Estimated by a model fitted to DFT

1. film of Co2FeAl(111) on PtSi(101): ML-r2SCAN+rVV10 work of separation 4.28 J m⁻²
2. film of TaB(010) on CuInSe2(110): ML-r2SCAN+rVV10 (remark: this method failed a lab check: work of separation) work of separation 2.8 J m⁻²